Estimated by a model fitted to DFT

At the estimated r2SCAN+rVV10 level, a film of 6H SiC(0001)B on CaCrO₄(110) shows an interfacial work of separation of 1.68 J/m².

According to estimated r2SCAN+rVV10, a film of Nb(111) on Fe₃C(010) has an interfacial work of separation of 4.65 J/m².

At the estimated r2SCAN+rVV10 level, a film of CdTe(100) on SiC₂N₄(110) shows an interfacial work of separation of 0.27 J/m².

At the estimated r2SCAN+rVV10 level, a film of Ru₅Si₃(010) on NiAl(110) shows an interfacial work of separation of 3.59 J/m².

According to estimated r2SCAN+rVV10, R-3 Mo3Te4(01-12) on R-3m CdCl2(0001) (remark: this method failed a lab check: work of separation) has an interfacial work of separation of 0.13 J/m².

According to estimated r2SCAN+rVV10, P-3m1 HfS2(0001) on Pna21 ZnCl2(100) has an interfacial work of separation of 0.32 J/m².

At the estimated r2SCAN+rVV10 level, a film of ThP(100) on Ag₂F(101̄0) shows an interfacial work of separation of 2.26 J/m².

At the estimated r2SCAN+rVV10 level, a film of LaMg₂(100) on NaF(100) (remark: this method failed a lab check: work of separation) shows an interfacial work of separation of 0.58 J/m².

According to estimated r2SCAN+rVV10, a film of InF₃(011̄2) on RuAl₂(111) has an interfacial work of separation of 2.19 J/m².

According to estimated r2SCAN+rVV10, a film of K₂Se₃(010) on Ca₄Bi₂O(001) has an interfacial work of separation of 0.74 J/m².

According to estimated r2SCAN+rVV10, a film of TiS₂(0001) on Na₂S(111) has an interfacial work of separation of 0.4 J/m².

According to estimated r2SCAN+rVV10, a film of SrCN₂(011̄2) on MoO₃(100) has an interfacial work of separation of 0.53 J/m².

At the estimated r2SCAN+rVV10 level, a film of FeRh(110) on In₄Se₃(010) (remark: this method failed a lab check: work of separation) shows an interfacial work of separation of 1.09 J/m².

At the estimated r2SCAN+rVV10 level, a film of HoTl(111) on Ir(100) shows an interfacial work of separation of 4.38 J/m².

At the estimated r2SCAN+rVV10 level, a film of Ti₆O(0001) on PtCoO₂(0001) shows an interfacial work of separation of 8.52 J/m².

At the estimated r2SCAN+rVV10 level, a film of Rb₂PtS₂(011) on CsICl₂(011̄2) shows an interfacial work of separation of 0.33 J/m².